Estimates from a network trained on simulations (not calculations).

ML-DFT (r2SCAN) run on Sn3As4 in Fd-3m finished: phonon free energy Fph(100 K) = 20.4 meV atom⁻¹
ML-r2SCAN+rVV10 run on Ca₂AlO₃Cl in No. 129 finished: phonon free energy Fph(100 K) = 61.2 meV atom⁻¹